{"compound": "ZnMoPtO6", "space_group": "P21212", "system": "Mo on Pt's site", "method": "ML-hybrid DFT (HSE06)", "remark": "further charges may be stable", "transition level above valence band (0/-1) [eV]": 2.6}
{"compound": "Ba₂Zn₃Al₂", "space_group": "C2/m, monoclinic", "method": "ML-DFT (r2SCAN)", "bulk modulus [GPa]": 37}
{"compound": "TiAl(101) on La-ended La2SiO5(010) (X1 oxyorthosilicate structure)", "method": "ML-r2SCAN+rVV10 with HSE06 band edges", "electron barrier [eV]": 1.7}
{"compound": "cubic Rb₂S(110)/rhombohedral RbHoSe₂(0001) interface", "method": "ML-r2SCAN+rVV10 with HSE06 band edges", "remark": "4f levels left out", "valence offset (film less substrate) [eV]": -0.4}
{"compound": "C₁₁H₂₂N₂S₄", "space_group": "P2₁, monoclinic", "method": "ML-DFT (r2SCAN)", "electronic permittivity": 2.8}
{"compound": "interface between Mo₃Ir and amorphous ZrO₂, with 7 interfacial O atoms per nm²", "method": "ML-DFT (r2SCAN)", "remark": "a learned potential made the glass", "unrelaxed work of separation [J/m²]": 2.9}
{"compound": "cubic Nb₃Pt(111)/cubic Xe(111) junction", "method": "ML-r2SCAN+rVV10", "remark": "this method failed a lab check", "work of separation [J/m²]": 0.4}
{"compound": "Pr3InO", "space_group": "Pm-3m", "method": "ML-r2SCAN+rVV10", "shear modulus [GPa]": 47}
{"compound": "LaRh₅Sb₃", "space_group": "Cmcm, orthorhombic", "method": "ML-DFT (r2SCAN)", "predicted band gap [eV]": 0.0}
{"compound": "K₂NaVCl₆", "space_group": "Fm-3m, cubic", "method": "ML-r2SCAN+U+rVV10", "predicted band gap [eV]": 1.5}
{"compound": "Cu2GeS3", "space_group": "Cmc21", "method": "ML-DFT (r2SCAN)", "mean lattice thermal conductivity with one isotope of each element at 300 K by the Boltzmann equation in r2SCAN [W/(m K)]": 7}
{"compound": "Zn₂TcO₄", "space_group": "P4₁, tetragonal", "method": "ML-r2SCAN+U", "energy of formation [eV per atom]": -1.7}